Within ML-r2SCAN+rVV10, Bi3Sn4ScS [P-3m1, no. 164] is found to have a predicted band gap of 0.00 eV.